Estimated by a model fitted to DFT

1. rutile GeO2 [P42/mnm], Sc-on-Ge substitution immediately neighbouring Sb occupying one Ge site: ML-estimated HSE06 binding energy of the neutral pair 3.75 eV
2. bulk 2H-MoS2, W_Mo-Li_i complex: ML-estimated HSE06 binding energy evaluated at the valence band's top -0.13 eV